NaCa₂B₁₇C in P4mm
functional: ML-r2SCAN
E_f: -0.35 eV/atom

GeCu₂O₄ in Fd3̄m, (100) facet, from the bulk band edges
functional: ML-r2SCAN+U
valence band maximum below the vacuum level: 6.86 eV

IrTaO₄ in I4₁md, (213) facet
functional: ML-r2SCAN+rVV10
valence band maximum below the vacuum level: 5.79 eV

β-Al₁.₂₅In₀.₂₅Ga₀.₅O₃/β-Al₀.₂₅Ga₁.₇₅O₃ heterojunction grown on β-In₀.₅Ga₁.₅O₃(001)
functional: an ML model of a dielectric-dependent hybrid + spin-orbit coupling
remark: this method failed a lab check
valence band offset (first layer relative to the second layer): -0.23 eV

SrMg8Al4 in I4/mmm
functional: ML-PBEsol
room-temperature resistivity: 13.0 micro-ohm cm

Ba(BrO3)2 in Pa-3, K on Ba's site
functional: ML-DD-RSH-CAM
remark: further charges may be stable
transition level ε(0/-) measured from the VBM: 2.18 eV

Mg₂V₂O₇ in P3̄, (101̄1) facet, from the bulk band edges
functional: ML-HSE06
valence band maximum below the vacuum level: 9.32 eV

CaAgO₂ in Pmma
functional: ML-HSE06
estimated band gap: 0.00 eV

amorphous S35Ta34Se31
functional: ML-r2SCAN+rVV10
remark: a learned potential made the glass
modulus of elasticity in tension: 54 GPa

AuTa₁₄Sb in Amm2
functional: ML-r2SCAN
estimated band gap: 0.00 eV

CaZn₂Pd₂ in I4/mmm
functional: ML-r2SCAN
room-temperature resistivity: 10.7 micro-ohm cm

Zr in P6/mmm, In at infinite dilution
functional: ML-r2SCAN
heat of solution with respect to the pure elemental solute: -0.85 eV

Fe₂HfAl in Pmmm
functional: ML-PBEsol
room-temperature resistivity: 51 micro-ohm cm

Cs₃KNa₄Li₄Rh₄F₂₄ in Cc
functional: ML-r2SCAN
bulk modulus B: 40.4 GPa

Ba2AgBiTi4O12 in Amm2, temperature: 300
functional: ML-r2SCAN
isotopically pure average lattice thermal conductivity at 300 K (r2SCAN, BTE): 2.56 W m-1 K-1

MgZr₄ScCo₂Cu in Pmm2, (105) facet
functional: ML-r2SCAN+rVV10
electron work function: 3.77 eV

TaNi₂Ga/Si(111), with O segregated at the interface
functional: ML-r2SCAN with HSE06 band edges
remark: this method failed a lab check
electron injection barrier: 0.49 eV

Li(110)/B-terminated HfB₂(0001) interface
functional: ML-r2SCAN+rVV10
remark: this method failed a lab check
separation work: 3.95 J m-2

CsBi₃Rh₄O₁₃ in P6̄m2
functional: ML-HSE06
estimated band gap: 0.00 eV

LaY₅Ni₆ in Immm
functional: ML-r2SCAN
estimated band gap: 0.00 eV

amorphous Y45S36La19 oxynitride with 22% N
functional: ML-r2SCAN
remark: a learned potential made the glass
estimated E_g (with band tails): 3.22 eV

crystalline HfWC₂ gate on a-HfO₂, with 4.5 interfacial O atoms per nm²
functional: ML-r2SCAN
remark: a learned potential made the glass; this method failed a lab check
effective work function of the metal on the dielectric: 3.86 eV

melt-quenched amorphous Al₂O₃–SiO₂–MgO–P₂O₅ (33.8 mol% Al₂O₃, 35.2 mol% SiO₂, 23.9 mol% MgO, 7 mol% P₂O₅)
functional: ML-r2SCAN
remark: a learned potential made the glass
DC dielectric constant: 6.63

K3CrF6 in Pna21
functional: ML-r2SCAN+U
E_f: -3.13 eV/atom

Zr₆PdSb₂ in P6̄2m
functional: ML-PBEsol
room-temperature resistivity: 47 micro-ohm cm

Sc₂ZrO₅ in C2/c, (131̄) facet
functional: ML-r2SCAN+rVV10
valence band maximum below the vacuum level: 6.69 eV

In₀.₀₆₂₅Al₀.₃₇₅Ga₀.₅₆₂₅Sb/GaSb heterojunction grown on GaAs₀.₁₈₇₅Sb₀.₈₁₂₅(110)
functional: ML-HSE06 + spin-orbit coupling
remark: this method failed a lab check
valence band offset (first layer relative to the second layer): -0.11 eV

CaRu(PO₄)₂ in C2/m
functional: ML-r2SCAN and PBEsol+U
high-frequency relative permittivity: 4.46

IrCo₂SiO₄ in Cm
functional: ML-r2SCAN+U
remark: without LO-TO splitting
maximum zone-center phonon frequency (no LO-TO splitting): 940 cm⁻¹

PdC2 in P6/mmm, (10-11) surface
functional: ML-RPBE
DFT (RPBE) adsorption energy for H*: -0.18 eV

Ba₃Sr₃AgZn₂ in P6̄2m, (101̄0) facet
functional: ML-RPBE
DFT (RPBE) adsorption energy for H*: -0.50 eV

YMg(110) (Pm3̄m)/SrO(100) (Fm3̄m) contact
functional: ML-r2SCAN+rVV10 with HSE06 band edges
remark: this method failed a lab check
electron injection barrier: 0.38 eV